Approximate values from a learned model for materials that may not exist:

ML-r2SCAN run on Y6RhAg2 (space group P-62m) finished: shear modulus = 16.2 GPa
ML-r2SCAN+U+rVV10 run on monoclinic Sr2NiWO6 (space group C2/m, No. 12) finished: shear modulus = 62 GPa